Values estimated by a neural network (not simulated directly):

[ML-r2SCAN with HSE06 band edges] LaSc(BO3)2 [R-3], La on Sc's site, in the growth that favours it most (remark: further charges may be stable): E_form (EF at midgap) = 1.28 eV
[an ML model of the study of a defect (r2SCAN+rVV10, against HSE06's band edges)] monoclinic Pb3O4F4 [C2/c], point defect F_{i} (remark: further charges may be stable): defect formation energy E_f (EF at midgap, most favorable chemical potentials) = 1.64 eV
[an ML model of the study of a defect (r2SCAN+rVV10, against HSE06's band edges)] orthorhombic SrBaMgP2 [Cmc21], point defect Ag_{i} (remark: further charges may be stable): defect formation energy E_f (EF at midgap, most favorable chemical potentials) = 0.87 eV
[ML-r2SCAN with HSE06 band edges] double perovskite Ba2TmNbO6, point defect K_{Ba}, at the defect's most favorable μ limit (remark: further charges may be stable): E_form (EF at midgap) = -0.44 eV